Surrogate-model predictions

formula  system  method  migration barrier [eV]
SiC  +2 state of the Fe_Si-V_Si pair, 4H  ML-estimated r2SCAN  5.62